Estimated by a model fitted to DFT

ML-HSE06 run on m-HfO2, Co interstitial adjacent to substitutional W on the Hf site finished: fixed-charge binding energy for W_Hf(0) + Co_i(+1) → W_Hf–Co_i(+1) = 0.35 eV
estimated HSE06 run on theta-Al2O3 (C2/m), single S atom replacing O and N occupying one O site side by side finished: binding energy (positive if they attract) (N_O(+1) + S_O(+2) → N_O–S_O(+3)) = 1.44 eV